Surrogate-model predictions

compound  theory  remark  result
Ba(110) on PdSi(111) (MnP structure)  estimated r²SCAN+rVV10  this method has passed no lab check, and failed one on pairs that react  interfacial cleavage energy 2.12 J/m²
tetragonal CdAs2 (100)/cubic ThO2 (111)  estimated r²SCAN+rVV10  -  work of separation (WoS) 0.48 J/m²
orthorhombic Ni3B (001)/fcc Cu (100)  estimated r²SCAN+rVV10  -  work of separation (WoS) 4.03 J/m²
Pm-3m TaIr3(111) on Fm-3m Cu(100)  estimated r²SCAN+rVV10  -  work of separation (WoS) 4.03 J/m²
rhombohedral NaLuS2 (10-14)/orthorhombic CaSnO3 (001)  estimated r²SCAN+rVV10  -  work of separation (WoS) 0.91 J/m²
cubic Ta3Al2C (110)/SiO2 (100) [I-42d]  estimated r²SCAN+rVV10  this method failed a lab check: work of separation  work of separation (WoS) 2.74 J/m²
cubic TaC (100)/half-Heusler TmNiSb (110)  estimated r²SCAN+rVV10  this method failed a lab check: work of separation  work of separation (WoS) 1.94 J/m²
Cmcm HfSi2(021) on Fm-3m ThN(100)  estimated r²SCAN+rVV10  -  work of separation (WoS) 2.04 J/m²
cubic LaRh2 (100)/face-centered cubic Ag (100)  estimated r²SCAN+rVV10  -  work of separation (WoS) 2.29 J/m²
hexagonal Dy (10-10)/low-BaSi2O5 (100)  estimated r²SCAN+rVV10  this method failed a lab check: work of separation  work of separation (WoS) 0.94 J/m²
Pm-3m HoTl(111) on P21/c ZrO2(110)  estimated r²SCAN+rVV10  this method failed a lab check: work of separation  work of separation (WoS) 1.84 J/m²
monoclinic HfS3 (001)/rhombohedral Ga2O3 (01-12)  estimated r²SCAN+rVV10  -  work of separation (WoS) 0.39 J/m²
Tl (0001) on cubic perovskite-structured KTaO3 (110)  estimated r²SCAN+rVV10  this method failed a lab check: a work of adhesion's change between two substrates  interfacial cleavage energy 0.56 J/m²
I4/mmm ZrAl3(001) on Pm-3m FeCo(110)  estimated r²SCAN+rVV10  -  work of separation (WoS) 3.9 J/m²
orthorhombic HfSi2 (021)/FeB-type ZrGe (001)  estimated r²SCAN+rVV10  -  work of separation (WoS) 2.2 J/m²
NaCl-type ThP (100)/tetragonal Ag2BaGeS4 (110)  estimated r²SCAN+rVV10  this method failed a lab check: work of separation  work of separation (WoS) 1.1 J/m²
tetragonal SrWO4 (101)/zircon-type NbBO4 (110)  estimated r²SCAN+rVV10  -  work of separation (WoS) 0.31 J/m²
Sr (001) on FeB-structured ZrSi (111)  estimated r²SCAN+rVV10  this method has passed no lab check, and failed one on pairs that react  interfacial cleavage energy 1.46 J/m²
cubic YPd3 (111)/inverse perovskite Ti3InN (100)  estimated r²SCAN+rVV10  -  work of separation (WoS) 2.93 J/m²
Al3Sc (111) on fluorite-structured NiSi2 (110)  estimated r²SCAN+rVV10  this method has passed no lab check, and failed one on pairs that react  interfacial cleavage energy 2.38 J/m²
face-centered cubic Au (100)/tetragonal MnF2 (101)  estimated r²SCAN+rVV10  this method failed a lab check: work of separation  work of separation (WoS) 0.57 J/m²
P63/mmc Pt2B(0001) on P6/mmm VB2(10-11)  estimated r²SCAN+rVV10  -  work of separation (WoS) 3.61 J/m²
TaN (10-10) [P-6m2]/cubic ScAl3 (110)  estimated r²SCAN+rVV10  -  work of separation (WoS) 2.63 J/m²
Fm-3m Fe3Si(110) on R3c BiFeO3(11-20)  estimated r²SCAN+rVV10  this method failed a lab check: work of separation  work of separation (WoS) 2.09 J/m²